Task: estimate the ML-r2SCAN meta-GGA result for the (210) surface of CsAuHfS3 (Pnma).
Answer: surface energy 0.32 J/m²

Task: estimate the ML-r2SCAN meta-GGA result for a ScAg₃Y₂S₆(0 0 1) slab (C2/m).
Answer: surface energy 0.44 J/m²

Task: estimate the ML-r2SCAN+rVV10 result for a Sn₉Ni₃Sc₄Mg(1 1 4) slab (I4/mmm).
Answer: surface energy 1.00 J/m²

Q: What does ML-r2SCAN meta-GGA give for the (001) surface of Bi5Co4S10 (C2/m)?
A: The surface energy is 0.31 J/m².

Q: What does ML-r2SCAN meta-GGA give for a SnIn₂Ba₈(0 1 0) slab (C2/m)?
A: The surface energy is 0.41 J/m².

Q: What does ML-r2SCAN meta-GGA give for an Al₂Fe₃B₂(0 1 0) slab (Cmmm)?
A: The surface energy is 1.96 J/m².

Task: estimate the ML-r2SCAN meta-GGA result for a PdCa₂O₃(1 0 0) slab (P4₂/mmc).
Answer: surface energy 1.01 J/m²

Q: What does ML-DFT (PBEsol) give for an IrCeSi(1 0 0) slab (Pnma)?
A: The surface energy is 1.54 J/m².